Formula, Space group, Method, Hole mass [m_e]
BaHf4P6O24, "R-3, No. 148", ML-r2SCAN, 18.7
Si4O5(PO4)2, P1, ML-r2SCAN, 9.1